Machine-learning estimates, not calculations

We ran ML-estimated r²SCAN+rVV10 on a HgF2 (110)/Bi2S3 (100) junction and found that its work of interfacial separation is 0.79 J m-2.
When P-3m1 HfS2(0001) on Fm-3m LiI(111) is calculated with ML-estimated r²SCAN+rVV10, the work of interfacial separation is 0.28 J m-2.
We ran ML-estimated r²SCAN+rVV10 on C-terminated Ti3AlC (001) (antiperovskite structure) with a K (110) overlayer (remark: this method has passed no lab check, and failed one on pairs that react) and found that its work of separation (WoS) is 0.72 J m-2.
When a Bi (01-12)/Cu (111) junction is calculated with ML-estimated r²SCAN+rVV10, the work of interfacial separation is 1.79 J m-2.
We ran ML-estimated r²SCAN+rVV10 on P6/mmm ScB2(11-20) on I-42m Cu2WS4(001) (remark: this method failed a lab check: work of separation) and found that its work of interfacial separation is 1.19 J m-2.
When Pm-3m ScRh3(100) on Pnma GdScO3(100) is calculated with ML-estimated r²SCAN+rVV10 (remark: this method failed a lab check: work of separation), the work of interfacial separation is 1.95 J m-2.
When B-terminated MgB2 (10−14) (aluminium diboride structure) with an Ag (111) overlayer is calculated with ML-estimated r²SCAN+rVV10 (remark: this method has passed no lab check, and failed one on pairs that react), the work of separation (WoS) is 1.77 J m-2.
We ran ML-estimated r²SCAN+rVV10 on a RuB2 (110)/Ba3As14 (010) junction (remark: this method failed a lab check: work of separation) and found that its work of interfacial separation is 1.21 J m-2.
We ran ML-estimated r²SCAN+rVV10 on an YOF (0001)/NaNO3 (0001) junction and found that its work of interfacial separation is 0.33 J m-2.
We ran ML-estimated r²SCAN+rVV10 on a NbAu2 (10-10)/PtSi (101) junction and found that its work of interfacial separation is 3.75 J m-2.
When a Nb3B2 (100)/TiTc (110) junction is calculated with ML-estimated r²SCAN+rVV10, the work of interfacial separation is 4.87 J m-2.
We ran ML-estimated r²SCAN+rVV10 on a Ru (0001)/NaH (100) junction (remark: this method failed a lab check: work of separation) and found that its work of interfacial separation is 1.32 J m-2.
We ran ML-estimated r²SCAN+rVV10 on P4/mmm FePt(101) on Fm-3m LaH2(111) and found that its work of interfacial separation is 2.55 J m-2.
We ran ML-estimated r²SCAN+rVV10 on a RhTe (10-11)/TiSe2 (0001) junction and found that its work of interfacial separation is 0.76 J m-2.
When I41/amd ZrSiO4(100) on P63/m Si3N4(11-20) is calculated with ML-estimated r²SCAN+rVV10, the work of interfacial separation is 1.38 J m-2.
We ran ML-estimated r²SCAN+rVV10 on a HfRu (110)/Mg2Si (111) junction (remark: this method failed a lab check: work of separation) and found that its work of interfacial separation is 1.85 J m-2.